Machine-learning estimates, not calculations

Calculations on the hexagonal MoP(10-11)/cubic K2SiF6(111) interface with ML-r²SCAN+rVV10 (remark: this method failed a lab check: work of separation) yield a W_sep of 0.3 J/m².

With ML-r²SCAN+rVV10, we obtain for the cubic HfN(100)/body-centered cubic V(100) interface a W_sep of 3.3 J/m².

Calculations on the cubic LuMg(100)/hexagonal HfB2(11-20) interface with ML-r²SCAN+rVV10 yield a W_sep of 3.9 J/m².

Calculations on the trigonal Ag2F(01-11)/cubic YPd3(100) interface with ML-r²SCAN+rVV10 yield a W_sep of 2.6 J/m².

With ML-r²SCAN+rVV10, we obtain for the L12 NbRh3(100)/bcc Cs(100) interface a W_sep of 1.4 J/m².

With ML-r²SCAN+rVV10, we obtain for the cubic HoTe(100)/hexagonal Cr2AlC(0001) interface a W_sep of 2.4 J/m².

Calculations on the orthorhombic Ca2SnO4(010)/cubic CdS(110) interface with ML-r²SCAN+rVV10 yield a W_sep of 1.4 J/m².

With ML-r²SCAN+rVV10, we obtain for the trigonal SrMg2N2(0001)/α-B6O(0001) interface a W_sep of 1.1 J/m².

With ML-r²SCAN+rVV10, we obtain for the tetragonal NbTe4(100)/hexagonal TiSe(10-10) interface a W_sep of 1.1 J/m².

Calculations on Fm-3m ZrC(100) on Pnma IrSi(101) with ML-r²SCAN+rVV10 yield a W_sep of 2.9 J/m².

Calculations on the hexagonal AgCoO2(10-10)/orthorhombic Sr2Nb2O7(010) interface with ML-r²SCAN+rVV10 yield a W_sep of 0.8 J/m².

With ML-r²SCAN+rVV10, we obtain for the cubic Cu3Au(100)/rhombohedral CuAlO2(01-12) interface (remark: this method failed a lab check: work of separation) a W_sep of 1.4 J/m².

With ML-r²SCAN+rVV10, we obtain for the tetragonal CoPt(101)/orthorhombic MgGeN2(100) interface (remark: this method failed a lab check: work of separation) a W_sep of 1.9 J/m².

Calculations on the orthorhombic Y3TaO7(100)/half-Heusler NbFeSb(110) interface with ML-r²SCAN+rVV10 yield a W_sep of 1.4 J/m².

Calculations on Fd-3m LaPt2(110) on Cmcm TaB(010) with ML-r²SCAN+rVV10 yield a W_sep of 4.2 J/m².

With ML-r²SCAN+rVV10, we obtain for the hexagonal Mg(10-10)/perovskite NdGaO3(110) interface (remark: this method failed a lab check: work of separation) a W_sep of 1.5 J/m².